Calculated results with some random noise added

compound; symmetry; case; method; fixed-charge binding energy for Ga_Al(0) + La_Al(+2) → Ga_Al–La_Al(+2) [eV]
α-Al2O3; R-3c; Ga_Al-La_Al complex; approximate HSE06; 0.43